A fitted model's guesses for known or invented materials (not simulated directly).

Q: What does an ML model of a learned potential give for a-Al0.45Ti0.3Si0.25O1.775?
A: The density is 3.03 g/cm³.